Machine-learning estimates, not calculations

formula & method & remark & work of separation [J/m²] \\
\hline
ZnO(10-10) (P63mc) grown on Lu2WO6(001) (P2/c) & ML-r2SCAN+rVV10 & - & 2.15 \\
TaN(11-20) (P-6m2) grown on CoSn(10-10) (P6/mmm) & ML-r2SCAN+rVV10 & - & 3.32 \\
LaNi2(100) (Fd-3m) grown on Bi2Te2S(0001) (R-3m) & ML-r2SCAN+rVV10 & this method failed a lab check: work of separation & 1.69 \\
Ti4O5(101) (I4/m) grown on GeSe(100) (Pnma) & ML-r2SCAN+rVV10 & this method failed a lab check: work of separation & 2.07 \\
P4/mmm PdHg(110) on P63/mmc Re(0001) & ML-r2SCAN+rVV10 & - & 2.93 \\
B-ended HfB2(0001)/Pt(111) interface & ML-r2SCAN+rVV10 & this method has passed no lab check, and failed one on pairs that react & 4.52 \\
I4/mmm Mn2Au(001) on P6222 TaGe2(10-10) & ML-r2SCAN+rVV10 & - & 3.23 \\
P6/mmm YCu5(0001) on Fm-3m NdSe(100) & ML-r2SCAN+rVV10 & - & 1.69 \\
Nb(110) (Im-3m) grown on Mg2GeO4(110) (Fd-3m) & ML-r2SCAN+rVV10 & this method failed a lab check: work of separation & 2.82 \\
Cs2PbCl6(100) (Fm-3m) grown on AlN(11-20) (P63mc) & ML-r2SCAN+rVV10 & - & 0.38 \\
CoSi2(110) (Fm-3m) grown on Ta2N(10-10) (P-31m) & ML-r2SCAN+rVV10 & - & 3.63 \\
Cmcm YGe(001) on Cmcm TiSi2(001) & ML-r2SCAN+rVV10 & - & 1.9 \\
V2GaC(0001) (P63/mmc) grown on YAlO3(110) (Pnma) & ML-r2SCAN+rVV10 & this method failed a lab check: work of separation & 1.96 \\
Pm-3m ScAl3(110) on P21/m NbSe3(001) & ML-r2SCAN+rVV10 & - & 1.67 \\
Co2MnSi(111) (Fm-3m) grown on BaS3(101) (P-421m) & ML-r2SCAN+rVV10 & this method failed a lab check: work of separation & 2.32 \\
MoC(10-10) (P-6m2) grown on Cu3NbSe4(100) (P-43m) & ML-r2SCAN+rVV10 & this method failed a lab check: work of separation & 1.1 \\
Ti6Ge5(010) (Ibam) grown on TbMg(110) (Pm-3m) & ML-r2SCAN+rVV10 & - & 2.3 \\
Ni3C(10-14) (R-3c) grown on Nb4AlC3(0001) (P63/mmc) & ML-r2SCAN+rVV10 & - & 4.69 \\
TbZn(111) (Pm-3m) grown on TiB2(10-12) (P6/mmm) & ML-r2SCAN+rVV10 & - & 3.47 \\
ScPdSb(100) (F-43m) grown on AgBr(100) (Fm-3m) & ML-r2SCAN+rVV10 & - & 0.99 \\
Na(100) (Im-3m) grown on LaCd(100) (Pm-3m) & ML-r2SCAN+rVV10 & - & 0.79 \\
Cs(110) (Im-3m) grown on Pd3B(001) (Pnma) & ML-r2SCAN+rVV10 & - & 1.23 \\
Cmcm ZrSi2(010) on Pm-3m VRh3(100) & ML-r2SCAN+rVV10 & - & 6.22 \\
Ta2Se3(10-1) (P21/m) grown on Sn(110) (I41/amd) & ML-r2SCAN+rVV10 & - & 0.48 \\